Output of a DFT surrogate for materials that may not exist:

When Ti(PS$_4$)F in C2/c, monoclinic is calculated with ML-HSE06, the electronic polarizability α$_e$ is 21.9 Å³ per formula unit.
We ran ML-r2SCAN on NdGaO$_3$ in P$\bar{1}$, triclinic and found that its electronic polarizability α$_e$ is 7.9 Å³ per formula unit.